Estimates, from a fitted model

Columns: ML-estimated highest zone-center phonon frequency [cm⁻¹]; ML-estimated Debye temperature θ_D [K]; ML-estimated shear modulus [gigapascals]
Ge₃MnO₉Tl₂ | 881 304 30.6
Ta₀.₉₅Nb₀.₀₅Cr₁.₁₄Te₃ | 259 180 25.8
O₅TeTl₄ | 570 166 16.3
Mg₁.₉₆Ni₀.₀₄FeH₆ | 1967 735 65
Rb₃V₂I₈.₉₉Br₀.₀₁ | 231 107 6.0
BaCd5Te6 | 164 151 14.1
HfTe2Br12 (R-3c) | 252 116 6.1
Cr7S8 | 336 310 27.5
Sm0.2Pr0.3Sr0.5Mn0.4Zn0.6O3 | 727 424 62
BeGeHf | 538 437 100
EuBr₀.₁F₁.₉ | 330 286 30.4
As2Pd5 | 240 209 26.2
ClCuI₂ | 235 133 7.4
AlH₄Rb | 1845 235 6.3
CeMg₂NbO₆ | 768 521 76
SrTi₀.₆₅Mn₀.₃₅O₃ | 736 532 103